Estimates, from a fitted model

For each compound: ML-estimated bulk modulus [GPa]; ML-estimated thermal conductivity k [W/(cm K)]
NbCr1.7Co0.3: 216 0.130
Sr3Ta2ZnO9: 150 0.0232
Pr2SiO4(SnN2): 134 0.0263
Sc2CuO4: 161 0.071
LaMn0.62Ga0.38O3: 158 0.0284
K3Y3GeS8: 35.5 0.0131
RbSrPO4: 60 0.0160
TaTi: 138 0.165
ZnFe2: 128 0.332
NBr0.85I0.15: 8.4 0.0113
SiH4: 3.52 0.069
EuSbGe5: 52 0.0463
Fe3SO6: 96 0.0270
YTiInC: 107 0.209
Fe0.56Zr0.44F3.5: 16.2 0.0286
Ir71Ge29: 281 0.0434
Li3Cr(AsO4)2: 76 0.0288
Ca5Nb4O15: 135 0.0193
CaAlO2: 115 0.189
Cs4Co2O5: 29.0 0.0132
MgPbO3: 139 0.064
Mg2V2CuBr2O13: 40.4 0.0184
Bi2Ge2Cd9S16: 45.1 0.0071
Ta0.08Nb0.92Br2: 27.9 0.0188
HfNbZrCu (Im-3m): 119 0.179
Pt2Tc3Sn4 (P2_1/c): 159 0.0257
Sr2CrO5: 58 0.0221
LaNi0.92Cu0.08O3: 171 0.0478
Yb2Hf2O7: 187 0.0267
AsPrRh: 113 0.060
Co2P2Y: 137 0.255
PdCoP: 177 0.135